ML-r2SCAN+rVV10 with HSE06 band edges gives lutetium oxide (110) with a CuAl (11-2) overlayer (remark: this method failed a lab check) a barrier height Φ_Bn of 1.52 eV.

ML-r2SCAN+rVV10 with HSE06 band edges predicts that calcium oxide (100) with an yttrium phosphide (100) overlayer (remark: this method failed a lab check) has a barrier height Φ_Bn of 2.54 eV.

ML-r2SCAN+rVV10 with HSE06 band edges predicts that potassium chloride (100) with a molybdenum (110) overlayer (remark: this method failed a lab check) has a barrier height Φ_Bn of 1.78 eV.

ML-r2SCAN+rVV10 with HSE06 band edges gives mercury sulfide (100) (F-43m) with a niobium arsenide (001) overlayer, lattice match 2 (remark: this method failed a lab check) a barrier height Φ_Bn of -0.45 eV.

ML-r2SCAN+rVV10 with HSE06 band edges gives magnesium oxide (100) with a LaMg3 (110) overlayer (remark: this method failed a lab check) a barrier height Φ_Bn of 2.48 eV.

ML-r2SCAN+rVV10 with HSE06 band edges gives Pm-3m RuAl(110) on F-43m InP(111)A, fit 4 (remark: this method failed a lab check) a barrier height Φ_Bn of 0.52 eV.

ML-r2SCAN+rVV10 with HSE06 band edges predicts that Ga2AsP (001) [zincblende (100)] with a Nb2AlC (0001) overlayer (remark: this method failed a lab check) has a barrier height Φ_Bn of 1.02 eV.

ML-r2SCAN+rVV10 with HSE06 band edges predicts that trigonal lanthanum oxide (0001) with a copper (100) overlayer (remark: this method failed a lab check) has a barrier height Φ_Bn of 2.02 eV.